Properties predicted by machine learning for real and hypothetical materials (not first-principles results).

ML-DFT-r2SCAN predicts that LaGa2 on CdZnTe2(001) has an interfacial energy γ of -0.39 J m-2. ML-DFT-r2SCAN predicts that dirhodium phosphide on c-BN(001) has an interfacial energy γ of 4.62 J m-2.